# ML estimates for real and hypothetical materials (not simulated directly)

LiN3 [Imm2]; ML-r2SCAN and HSE06; elastic constant C66 18 GPa